* monolayer ZrS3 on TiN(100): ML-r2SCAN+rVV10 unrelaxed work of separation 1.31 J/m²
* hexagonal MoTe$_2$(0001)/cubic NaCl(100) junction: ML-r2SCAN+rVV10 with HSE06 band edges valence offset (film less substrate) 2.56 eV